Machine-learning estimates, not calculations

Formula, Functional, Interface separation energy [J m⁻²]
tetragonal Mo5Si3(100)/hexagonal YCu5(10-10) interface, ML-estimated r2SCAN+rVV10, 3.26
γ′-Cu3Al(001)/body-centered tetragonal In(001) interface, ML-estimated r2SCAN+rVV10, 1.94